# Approximate values from a learned model for real and hypothetical materials (not first-principles results)

La3In in contact with Cd2SeTe (110) by ML-r2SCAN with HSE06 band edges (remark: this method failed a lab check) -> n-type SBH -0.38 eV
VGe2 in contact with β-Ga2O3 (100) by ML-r2SCAN with HSE06 band edges (remark: this method failed a lab check) -> n-type SBH 0.61 eV
Re2P in contact with β-Ga2O3 (001) by ML-r2SCAN with HSE06 band edges (remark: this method failed a lab check) -> n-type SBH 0.72 eV
Mg in contact with AlGaN2 (0001) by ML-r2SCAN with HSE06 band edges (remark: this method failed a lab check) -> n-type SBH 1.17 eV
V5Si3 in contact with GaN (0001) by ML-r2SCAN with HSE06 band edges (remark: this method failed a lab check) -> n-type SBH 0.76 eV
NiSi2 in contact with AlGaN2 (0001) by ML-r2SCAN with HSE06 band edges (remark: this method failed a lab check) -> n-type SBH 1.35 eV
YIn3 in contact with Si (001) by ML-r2SCAN with HSE06 band edges (remark: this method failed a lab check) -> n-type SBH 0.16 eV
ScIr in contact with 6H-SiC (0001) by ML-r2SCAN with HSE06 band edges (remark: this method failed a lab check) -> n-type SBH 1.13 eV
ScRu in contact with Si (001) by ML-r2SCAN with HSE06 band edges (remark: this method failed a lab check) -> n-type SBH 0.24 eV
NbS in contact with 6H-SiC (000-1) by ML-r2SCAN with HSE06 band edges (remark: this method failed a lab check) -> n-type SBH 1.22 eV
ErBi in contact with Si (110), with Be segregated at the interface by ML-r2SCAN with HSE06 band edges (remark: this method failed a lab check; 4f levels left out) -> n-type SBH 0.54 eV
NiB in contact with ZnO (000-1) by ML-r2SCAN with HSE06 band edges (remark: this method failed a lab check) -> n-type SBH -0.12 eV
ErPt2 in contact with Ge (111) by ML-r2SCAN with HSE06 band edges (remark: this method failed a lab check; 4f levels left out) -> n-type SBH 0.52 eV
Ta3B4 in contact with Ge (001) by ML-r2SCAN with HSE06 band edges (remark: this method failed a lab check) -> n-type SBH 0.63 eV
Sc5Si3 in contact with c-BN (001) by ML-r2SCAN with HSE06 band edges (remark: this method failed a lab check) -> n-type SBH 3.20 eV
EuSi2 on Si(110), with segregated Cl by ML-r2SCAN with HSE06 band edges (remark: this method failed a lab check) -> n-type SBH 0.60 eV
MoAl5 in contact with InP (001) by ML-r2SCAN with HSE06 band edges (remark: this method failed a lab check) -> n-type SBH 0.21 eV
TiC in contact with 4H-SiC (0001) by ML-r2SCAN with HSE06 band edges (remark: this method failed a lab check) -> n-type SBH 1.25 eV
ZrRu2 on diamond(111) by ML-r2SCAN with HSE06 band edges (remark: this method failed a lab check) -> n-type SBH 3.97 eV
ScNiGa2 in contact with β-Ga2O3 (-201) by ML-r2SCAN with HSE06 band edges (remark: this method failed a lab check) -> n-type SBH -0.25 eV
BeAu in contact with AlP (001) by ML-r2SCAN with HSE06 band edges (remark: this method failed a lab check) -> n-type SBH 0.86 eV
TaCo2Ga in contact with Ge (111) by ML-r2SCAN with HSE06 band edges (remark: this method failed a lab check) -> n-type SBH 0.55 eV
HfGe in contact with InAlAs2 (110) by ML-r2SCAN with HSE06 band edges (remark: this method failed a lab check) -> n-type SBH 0.42 eV
YGa2 in contact with InAlP2 (110) by ML-r2SCAN with HSE06 band edges (remark: this method failed a lab check) -> n-type SBH 0.93 eV
VPd3 in contact with 3C-SiC (110) by ML-r2SCAN with HSE06 band edges (remark: this method failed a lab check) -> n-type SBH 0.63 eV
ScIn3 in contact with Ge (110) by ML-r2SCAN with HSE06 band edges (remark: this method failed a lab check) -> n-type SBH 0.45 eV
V5Si3 on AlGaN2(10-10) by ML-r2SCAN with HSE06 band edges (remark: this method failed a lab check) -> n-type SBH 1.66 eV
RhSn in contact with BAs (001) by ML-r2SCAN with HSE06 band edges (remark: this method failed a lab check) -> n-type SBH 1.45 eV
PdGa on AlGaN2(0001) by ML-r2SCAN with HSE06 band edges (remark: this method failed a lab check) -> n-type SBH 1.92 eV
GdSi in contact with AlGaN2 (0001) by ML-r2SCAN with HSE06 band edges (remark: this method failed a lab check; 4f levels left out) -> n-type SBH 0.75 eV
Pd2Ge in contact with Si (111), with Au segregated at the interface by ML-r2SCAN with HSE06 band edges (remark: this method failed a lab check) -> n-type SBH 0.63 eV
Ti5Si3 in contact with H-terminated diamond (110) by ML-r2SCAN with HSE06 band edges (remark: this method failed a lab check) -> n-type SBH 4.91 eV